Machine-learning estimates, not calculations

cubic ZnTe(100)/cubic ScPtSb(110) by ML-r2SCAN+rVV10 → work of separation 0.85 J/m²
cubic BaMoO₃(110)/MgCu2-type ScNi₂(110) by ML-r2SCAN+rVV10 → work of separation 2.16 J/m²